Estimates for ideal, clean interfaces

R-3m PtTe(0001) on R-3m RbYS2(11-20) was studied in ML-r2SCAN+rVV10 (remark: this method failed a lab check: work of separation), where its work of separation equals 0.42 J/m². Within ML-r2SCAN+rVV10, Pm-3m Ni3Ge(110) on Pnma Ni2Si(100) is found to have a work of separation of 4.87 J/m². the Ti2AlC(0001)/VTc(110) interface was studied in ML-r2SCAN+rVV10, where its work of separation equals 5.23 J/m². the LaSn3(110)/IrSb3(110) interface was studied in ML-r2SCAN+rVV10 (remark: this method failed a lab check: work of separation), where its work of separation equals 1.79 J/m². Within ML-r2SCAN+rVV10, the Nb(111)/Ti2AlC(0001) interface is found to have a work of separation of 3.83 J/m². Within ML-r2SCAN+rVV10, the LaZn(111)/InTe(110) interface is found to have a work of separation of 2.06 J/m². Fm-3m Pd(111) on R-3m As(0001) was studied in ML-r2SCAN+rVV10, where its work of separation equals 2.13 J/m². P-3m1 Ge2As2Te5(0001) on P63/mmc Li3P(0001) was studied in ML-r2SCAN+rVV10, where its work of separation equals 0.61 J/m².